Predictions of a model fitted to DFT for materials that may not exist (not first-principles results):

ML-r2SCAN+U gives CdMnO<sub>2</sub> (C2/m, no. 12) a bulk modulus B of 140 GPa.
ML-r2SCAN+rVV10 predicts that a Li (110)/ZnCr<sub>2</sub>O<sub>4</sub> (100) stack (remark: this method failed a lab check) has a work of separation of 3.20 J m⁻².
ML-r²SCAN gives a (311) slab of Rb<sub>2</sub>YNpO<sub>6</sub> (Fm-3m, no. 225) (from the bulk band edges) a valence band maximum below the vacuum level of 5.08 eV.
ML-r2SCAN+rVV10 with HSE06 band edges gives ScAlO<sub>3</sub> (001) on GaSb (110) a valence band discontinuity ΔE<sub>v</sub> (positive if higher in the film) of -3.74 eV.
ML-r2SCAN with HSE06's shift predicts that melt-quenched amorphous Ge<sub>9</sub>Sb<sub>35</sub>Se<sub>38</sub>Te<sub>18</sub> (remark: a learned potential made the glass; this method failed a lab check) has an estimated Tauc bandgap E<sub>g</sub> of 0.97 eV.
ML-DD-RSH-CAM predicts that a vanadium atom occupying a Li lattice site in LiGaW<sub>2</sub>O<sub>8</sub> (P2/c, no. 13) (remark: further charges may be stable) has a donor level (+/0) above E<sub>v</sub> of 4.90 eV.
ML-r2SCAN+rVV10 predicts that Ag2MgSiTe4 (I-42m) has an isotropic average of the lattice thermal conductivity tensor at 300 K without isotopic disorder (phonon Boltzmann equation, r2SCAN meta-GGA) of 1.02 W/m-K.
ML-r2SCAN+rVV10 predicts that a (100) slab of K<sub>2</sub>Al<sub>3</sub>Zn<sub>3</sub>Sn<sub>2</sub>As<sub>5</sub>S<sub>5</sub> (Cm, no. 8) has a valence band maximum below the vacuum level of 3.89 eV.
ML-r2SCAN+rVV10 predicts that K(110) on CoSi2(110) (fluorite structure) (remark: this method failed a lab check) has a work of separation of 1.31 J m⁻².
ML-HSE predicts that U<sub>5</sub>Te<sub>10</sub>Br<sub>6</sub>F<sub>4</sub> (C2/m, no. 12) has an estimated E<sub>gap</sub> of 0.33 eV.
ML-r²SCAN predicts that BaLu<sub>6</sub>Ge<sub>7</sub>O<sub>24</sub> (P2<sub>1</sub>/m, no. 11) has an ε<sub>s</sub> of 10.1.
ML-r2SCANh predicts that Sr<sub>2</sub>SnSe<sub>2</sub>S<sub>2</sub> (P2<sub>1</sub>/m, no. 11) (remark: without LO-TO splitting) has a maximum zone-center phonon frequency (no LO-TO splitting) of 375 1/cm.